Task: estimate the ML-r2SCAN meta-GGA result for rhombohedral BN2 [R-3m, No. 166].
Answer: modulus of rigidity (G) 60 GPa

Task: estimate the ML-HSE06 hybrid DFT result for a (001)-oriented triclinic Tl3InSe3 surface [P-1, No. 2] (from the bulk band edges).
Answer: ionization potential 4.75 eV